None of the values below was calculated or measured; each is a machine-learned estimate of what the named method would yield. Some random noise has been added.

For a system consisting of the Li interstitial located at the Si(001)/YGa2 boundary (remark: an idealized interface), the ML-r2SCAN segregation energy per atom (most stable interface position minus a position inside the semiconductor) is -0.2 eV.
The interfacial dopant segregation energy that ML-r2SCAN assigns to P substituting for Ge in the interfacial region of Li/Ge(110) (remark: an idealized interface) is -1.4 eV.
Our ML-r2SCAN estimate of the segregation energy per dopant atom for a single Pt interstitial at the Si(110) face beneath a layer of YGe (remark: an idealized interface) is -3.0 eV.
Question: For P on the Si sublattice at the interface between VH2 and Si(001) (remark: an idealized interface), what is the solute segregation energy (energy with the dopant at its preferred interface site less that with it in the semiconductor) in ML-r2SCAN? Answer: -1.3 eV.
Modelling an interstitial Cu atom where Mg meets Si(110) (remark: an idealized interface) with ML-r2SCAN, one finds that the segregation energy (final minus initial energy as the dopant leaves the semiconductor interior for the best interface site) is about -1.56 eV.
What does ML-r2SCAN give for the segregation energy (dopant energy at the best interface site minus that inside the semiconductor) of substitutional Se at the plane of contact between Hf2Au (relaxed from COD 1510176) and Si(110) (remark: an idealized interface)? -2.41 eV.
The table lists the ML-r2SCAN interface segregation energy (lowest-energy interface site minus semiconductor bulk site) for P on a host lattice site at the amorphous SiO1.22N0.52/Si(001) interface (remark: an idealized interface; a learned potential made the glass) as -1.0 eV.
For the F interstitial sitting between the MoSi2 film and the Ge(110) surface (remark: an idealized interface), the ML-r2SCAN dopant segregation energy (positive if the dopant prefers the semiconductor interior to every interface site) is -1.4 eV.
Estimated interfacial segregation energy for one Sc atom in an interstitial position at the Si(001) face beneath a layer of Ta2AlC (remark: an idealized interface) (ML-r2SCAN): -1.7 eV.
Question: For an interstitial O atom at the plane of contact between Ti3Au and Ge(110) (remark: an idealized interface), what is the segregation energy (minimum dopant energy over interface sites minus its energy within the semiconductor) in ML-r2SCAN? Answer: -1.17 eV.
The ML-r2SCAN data give the segregation energy (energy change on moving the dopant from inside the semiconductor to its most stable interface site) for the Ag_i defect at the Si(001) face beneath a layer of amorphous Sc0.9Hf0.1O1.55 (remark: an idealized interface; a learned potential made the glass) as -0.86 eV.
The predicted interfacial segregation energy for the Ni_i defect placed at the Be-on-Si(110) interface (remark: an idealized interface), using ML-r2SCAN, is -1.6 eV.
